Machine-learning estimates, not calculations

Calculations on P-62m TaN(10-11) on R-3m KYS2(10-14) with ML-predicted r2SCAN+rVV10 (remark: this method failed a lab check: work of separation) yield a work of separation of 1.03 J/m².

Calculations on a film of orthorhombic YSi (010) on cubic Co (111) with ML-predicted r2SCAN+rVV10 yield a work of separation of 2.45 J/m².